Task: estimate the ML-r2SCAN+rVV10 with HSE06 band edges result for Ru(10-11)/single-layer Bi2Te3 (remark: this method failed a lab check).
Answer: n-type SBH -0.6 eV

Q: What does ML-r2SCAN with HSE06's shift give for Sn4Se42S54 glass (at.%) (remark: a learned potential made the glass; this method failed a lab check)?
A: The estimated Tauc gap is 1.8 eV.

Q: What does ML-r2SCAN+rVV10 give for the (1-11) surface of LiP15 in P-1 (from the bulk band edges)?
A: The ionization potential (IP) is 5.3 eV.

Task: estimate the ML-r2SCAN+rVV10 result for monolayer WSe2 on TaSe2.
Answer: rigid work of separation 0.3 J/m²

Q: What does ML-r2SCAN+rVV10 give for Pd(111)/single-layer arsenene?
A: The rigid work of separation is 2.0 J/m².

Q: What does ML-HSE06 + spin-orbit coupling give for the junction between Si1−xGex (x = 0.28125) and Si1−xGex (x = 0.6875) on Si(001) (remark: this method failed a lab check)?
A: The band offset CBM(second layer) − CBM(first layer) is 0.2 eV.

Task: estimate the ML-r²SCAN result for the (100) surface of V2CoNi in P2/m.
Answer: surface energy σ 2.6 J/m²

Q: What does ML-r2SCAN with hybrid band edges give for the a-Nb0.6Ti0.4O2.3/GaN insulator-semiconductor interface (remark: a learned potential made the glass; this method failed a lab check)?
A: The conduction band offset (CBO, the insulator relative to the semiconductor) is 0.7 eV.

Q: What does ML-r2SCAN+rVV10 give for P63mc CdBr2(0001) [4H polytype] on C2/c Bi2Se3O10(110), fit 2 (remark: this method failed a lab check)?
A: The work of interfacial separation is 0.2 J/m².

Task: estimate the ML model of a dielectric-dependent hybrid + spin-orbit coupling result for the junction between SrHfxTi1−xO3 (x = 0.75) and NaSbO3 on LSAT(001) (remark: this method failed a lab check).
Answer: band offset CBM(second layer) − CBM(first layer) -2.1 eV

Task: estimate the ML-r2SCAN+rVV10 result for bilayer LaGeS3 (remark: this method failed a lab check).
Answer: interlayer separation energy 0.30 J/m²

Q: What does ML-RPBE give for the Zn5ScCa4(201) surface in P4/mmm, tetragonal?
A: The hydrogen adsorption energy calculated with the RPBE functional is -0.5 eV.

Task: estimate the ML-r2SCAN+rVV10 result for Immm K2PtS2(001) on C2/m Ga2O3(100) (remark: this method failed a lab check).
Answer: work of interfacial separation 0.5 J/m²

Q: What does ML-r2SCAN+rVV10 give for I-42d AgGaSe2(101) on P63/mmc WSe2(0001) (remark: this method failed a lab check)?
A: The work of interfacial separation is 0.2 J/m².

Q: What does ML-r2SCAN with HSE06 band edges give for a Zr2Ga/ZnO(000-1) stack (remark: this method failed a lab check)?
A: The n-type SBH is 0.0 eV.

Q: What does ML-r2SCAN+rVV10 give for a neutral V_I center in Ba4SbTe2I in I4/mmm, tetragonal (μ_I at the I-rich limit)?
A: The formation energy is 4.0 eV.